Estimates for ideal, clean interfaces

According to surrogate r2SCAN+rVV10, orthorhombic Pd3S(001) with a η′-Cu6Sn5(001) overlayer has an interface separation energy of 2.64 J/m^2. According to surrogate r2SCAN+rVV10, orthorhombic Pd3Te2(110) with a 413 MAX phase AlTi4N3(0001) overlayer has an interface separation energy of 4.01 J/m^2. At the surrogate r2SCAN+rVV10 level, cubic NaF(100) with a trigonal Sc2C(01-11) overlayer (remark: this method failed a lab check: work of separation) shows an interface separation energy of 0.97 J/m^2. According to surrogate r2SCAN+rVV10, 413 MAX phase AlTi4N3(0001) with an orthorhombic TiGe2(001) overlayer has an interface separation energy of 4.83 J/m^2. At the surrogate r2SCAN+rVV10 level, TaN(10-10) [P-6m2] with a cubic CoSi2(110) overlayer shows an interface separation energy of 2.27 J/m^2. According to surrogate r2SCAN+rVV10, B2 VTc(110) with a tetragonal Pd4Se(001) overlayer has an interface separation energy of 4.51 J/m^2. At the surrogate r2SCAN+rVV10 level, P63/mmc AuSn(0001) on F-43m GaP(111)B (remark: this method failed a lab check: work of separation) shows an interface separation energy of 2.05 J/m^2. According to surrogate r2SCAN+rVV10, P63/mmc Pt2Si3(10-10) on F-43m GaAs(110) (remark: this method failed a lab check: work of separation) has an interface separation energy of 1.11 J/m^2. At the surrogate r2SCAN+rVV10 level, cubic BP(100) with a cubic RuSi(100) overlayer shows an interface separation energy of 4.69 J/m^2. At the surrogate r2SCAN+rVV10 level, P-6m2 LiPd(10-10) on Cmcm ZrSi2(010) shows an interface separation energy of 3.73 J/m^2. At the surrogate r2SCAN+rVV10 level, rhombohedral MgPSe3(0001) with a trigonal SrZn2P2(0001) overlayer shows an interface separation energy of 0.29 J/m^2. At the surrogate r2SCAN+rVV10 level, orthorhombic MgSiN2(010) with a C15 HfMo2(110) overlayer (remark: this method failed a lab check: work of separation) shows an interface separation energy of 2.78 J/m^2. According to surrogate r2SCAN+rVV10, orthorhombic Ca3SiO(001) with a cubic Mo3Si(110) overlayer (remark: this method failed a lab check: work of separation) has an interface separation energy of 2.34 J/m^2. According to surrogate r2SCAN+rVV10, rhombohedral Zr3O(11-23) with a fcc Co(100) overlayer has an interface separation energy of 4.44 J/m^2. At the surrogate r2SCAN+rVV10 level, Pm-3m LuMg(100) on Pnma Sb2S3(100) (remark: this method failed a lab check: work of separation) shows an interface separation energy of 4.27 J/m^2. At the surrogate r2SCAN+rVV10 level, trigonal CaO2H2(0001) with a cubic RbCaF3(100) overlayer shows an interface separation energy of 0.54 J/m^2. At the surrogate r2SCAN+rVV10 level, AlB2-type YSi2(10-11) with an orthorhombic RuB2(001) overlayer shows an interface separation energy of 3.19 J/m^2. According to surrogate r2SCAN+rVV10, Im-3m Na(111) on Pnma Ni2Si(001) has an interface separation energy of 1.73 J/m^2. At the surrogate r2SCAN+rVV10 level, P63mc MoN(10-10) on I4/mmm SnF4(001) (remark: this method failed a lab check: work of separation) shows an interface separation energy of 1.85 J/m^2. According to surrogate r2SCAN+rVV10, CsCl-type SmRh(111) with a tetragonal TiAlN2(110) [rock salt (100)] overlayer has an interface separation energy of 2.26 J/m^2. According to surrogate r2SCAN+rVV10, hexagonal Mo2GaC(10-12) with a tetragonal ZrH2(101) overlayer has an interface separation energy of 2.61 J/m^2. According to surrogate r2SCAN+rVV10, hexagonal BaAgSb(10-10) with a cubic AlAs(110) overlayer has an interface separation energy of 0.64 J/m^2. At the surrogate r2SCAN+rVV10 level, hexagonal LaGa2(0001) with a hexagonal Zr3Al3C5(0001) overlayer shows an interface separation energy of 2.38 J/m^2. According to surrogate r2SCAN+rVV10, rhombohedral AlF3(01-12) with an orthorhombic Ca2Si(001) overlayer has an interface separation energy of 0.77 J/m^2. At the surrogate r2SCAN+rVV10 level, α-SeO2(100) with an orthorhombic GeF2(100) overlayer shows an interface separation energy of 0.31 J/m^2. According to surrogate r2SCAN+rVV10, B2 TbMg(100) with a C15 MgCu2(100) overlayer has an interface separation energy of 2.47 J/m^2. According to surrogate r2SCAN+rVV10, TiAl(101) on top of Zr-ended aluminium diboride-structured ZrB2(0001) (remark: this method has passed no lab check, and failed one on pairs that react) has a work of interfacial separation per unit area of 3.82 J/m^2. According to surrogate r2SCAN+rVV10, tetragonal NbPd3(101) with an orthorhombic Ir2Si(100) overlayer has an interface separation energy of 5.63 J/m^2. According to surrogate r2SCAN+rVV10, orthorhombic NaAlF4(010) with an orthorhombic Fe3Al2Si4(001) overlayer (remark: this method failed a lab check: work of separation) has an interface separation energy of 0.43 J/m^2. According to surrogate r2SCAN+rVV10, P63/mmc Co(10-10) on Im-3m Na(111) has an interface separation energy of 1.61 J/m^2. At the surrogate r2SCAN+rVV10 level, Zn(0001) on top of calcite-structured MgCO3(10−14) (remark: this method failed a lab check: a work of adhesion's change between two substrates) shows a work of interfacial separation per unit area of 0.34 J/m^2. According to surrogate r2SCAN+rVV10, monoclinic Sr2B2O5(001) with a cubic BP(110) overlayer has an interface separation energy of 0.45 J/m^2.